Estimates for ideal, clean interfaces

ML-predicted r²SCAN+rVV10 run on tetragonal CoGa3(001) on top of hexagonal Be(0001) finished: work of separation per unit area = 2.8 J m-2